Estimated by a model fitted to DFT

GaN, Hf–Li complex (Hf_Ga–Li_i) by ML-HSE => binding energy (Hf_Ga^+1 + Li_i^+1 → (Hf_Ga-Li_i)^+2, energy cost of separating the pair) -0.39 eV
2H-MoS2 (P63/mmc), Ge on Mo's site next to a vacancy of S by estimated HSE => binding energy (n-type limit, E_F = E_c, energy cost of separating the pair) 0.02 eV
wurtzite AlN (P63mc), As on N's site next to Ca on Al's site by ML-estimated HSE => binding energy (As_N^+2 + Ca_Al^0 → (As_N-Ca_Al)^+2, energy cost of separating the pair) 1.99 eV
rutile O2Sn (P4_2/mnm, #136), F–Se complex (F_O–Se_O) by ML-HSE => binding energy (F_O^+1 + Se_O^+2 → (F_O-Se_O)^+3, energy cost of separating the pair) -0.41 eV
3C-SiC (F-43m), C on Si's site next to Se on Si's site by ML-HSE => binding energy (C_Si^0 + Se_Si^+1 → (C_Si-Se_Si)^+1, energy cost of separating the pair) 0.36 eV
beta-Ga2O3 (C2/m, #12), Ag–Cl complex (Ag_Ga–Cl_i) by surrogate HSE => binding energy (Ag_Ga^-2 + Cl_i^+1 → (Ag_Ga-Cl_i)^-1, energy cost of separating the pair) 1.53 eV
cubic O3Y2, Hf–Sc complex (Hf_Y–Sc_Y) by ML-HSE => binding energy (n-type limit, E_F = E_c, energy cost of separating the pair) 0.07 eV
monoclinic ZrO2 (P21/c), Al on Zr's site next to a vacancy of Zr by ML-predicted HSE => binding energy (neutral defects, energy cost of separating the pair) 1.09 eV
ZnTe (F-43m), Mg on Zn's site next to Sn on Zn's site by ML-HSE => binding energy (E_F = E_v + E_g/2, energy cost of separating the pair) 0.13 eV
HfO2 (Pca21), Ca on Hf's site next to Sc on Hf's site by ML-predicted HSE => binding energy (neutral defects, energy cost of separating the pair) 0.75 eV
cubic Sc2O3 (Ia-3), Ca on Sc's site next to F on O's site by ML-estimated HSE => binding energy (Ca_Sc^-1 + F_O^-1 → (Ca_Sc-F_O)^-2, energy cost of separating the pair) -0.03 eV
α-Al2O3 (R-3c), Be on Al's site next to interstitial Na by ML-HSE => binding energy (Be_Al^-1 + Na_i^-1 → (Be_Al-Na_i)^-2, energy cost of separating the pair) 0.24 eV
2H-Se2W (P6_3/mmc, #194), Be–Sn complex (Be_W–Sn_W) by ML-predicted HSE => binding energy (Be_W^0 + Sn_W^0 → (Be_W-Sn_W)^0, energy cost of separating the pair) 0.63 eV
tetragonal SrTiO3 (I4/mcm), Al on Ti's site next to Y on Sr's site by ML-estimated HSE => binding energy (Al_Ti^-1 + Y_Sr^+1 → (Al_Ti-Y_Sr)^0, energy cost of separating the pair) -0.1 eV
ordered Hf0.5Zr0.5O2 (Pc, #7), K–C complex (K_Hf–C_i), long-range-ordered alloy by ML-estimated HSE => binding energy (K_Hf^-1 + C_i^+4 → (K_Hf-C_i)^+3, energy cost of separating the pair) 1.47 eV
InP, F–Na complex (F_P–Na_In) by ML-HSE => binding energy (F_P^+2 + Na_In^-2 → (F_P-Na_In)^0, energy cost of separating the pair) 2.3 eV
BN (F-43m), Ni on B's site next to interstitial O by ML-predicted HSE => binding energy (Ni_B^+1 + O_i^0 → (Ni_B-O_i)^+1, energy cost of separating the pair) 1.27 eV
Ge, substitutional Si complexed with the vanadium interstitial by ML-predicted HSE => binding energy (Si_Ge^0 + vanadium_i^0 → (Si_Ge-vanadium_i)^0, energy cost of separating the pair) 0.13 eV
Si, Mg–Li complex (Mg_Si–Li_i) by estimated HSE => binding energy (Mg_Si^0 + Li_i^+1 → (Mg_Si-Li_i)^+1, energy cost of separating the pair) 0.53 eV
SeZn, Si–vacancy complex (Si_Zn–Va_Se) by estimated HSE => binding energy (Si_Zn^+2 + Va_Se^0 → (Si_Zn-Va_Se)^+2, energy cost of separating the pair) 0.33 eV
AlAs, S–S complex (S_As–S_As) by ML-HSE => binding energy (p-type limit, E_F = E_v, energy cost of separating the pair) -0.33 eV
2H-S2W (P6_3/mmc, #194), Nb–Y complex (Nb_W–Y_W) by estimated HSE => binding energy (Nb_W^-1 + Y_W^0 → (Nb_W-Y_W)^-1, energy cost of separating the pair) 0.11 eV
rutile GeO2 (P42/mnm), N on O's site next to Sn on Ge's site by ML-estimated HSE => binding energy (neutral defects, energy cost of separating the pair) -0.12 eV
InGaZnO4 (P2/m), La on Ga's site next to N on O's site, an ordered alloy by ML-HSE => binding energy (La_Ga^0 + N_O^+4 → (La_Ga-N_O)^+4, energy cost of separating the pair) 0.17 eV
β-N4Si3 (P6_3/m, #176), K interstitial complexed with the vanadium interstitial by ML-predicted HSE => binding energy (p-type limit, E_F = E_v, energy cost of separating the pair) -0.97 eV
sinoite (N2OSi2), Te–Be complex (Te_O–Be_i) by ML-HSE => binding energy (Te_O^-2 + Be_i^0 → (Te_O-Be_i)^-2, energy cost of separating the pair) 1.16 eV
zincblende Si0.5Ge0.5, K–Sb complex (K_Si–Sb_Ge), long-range-ordered alloy by ML-predicted HSE => binding energy (K_Si^0 + Sb_Ge^+1 → (K_Si-Sb_Ge)^+1, energy cost of separating the pair) 0.51 eV
AsGa, Sn–Be complex (Sn_Ga–Be_i) by ML-estimated HSE => binding energy (n-type limit, E_F = E_c, energy cost of separating the pair) 0.22 eV
OZn, Ta–vacancy complex (Ta_Zn–Va_Zn) by estimated HSE => binding energy (neutral defects, energy cost of separating the pair) 5.32 eV
α-quartz O2Si, C–Na complex (C_Si–Na_Si) by ML-HSE => binding energy (p-type limit, E_F = E_v, energy cost of separating the pair) 1.11 eV
cubic In2O3, S–C complex (S_O–C_i) by ML-predicted HSE => binding energy (Fermi level at the host's own trapped hole's level, energy cost of separating the pair) -4.42 eV
CuAu-type In0.5Ga0.5As, Li–S complex (Li_Ga–S_As), long-range-ordered alloy by surrogate HSE => binding energy (Li_Ga^-2 + S_As^+1 → (Li_Ga-S_As)^-1, energy cost of separating the pair) 1.12 eV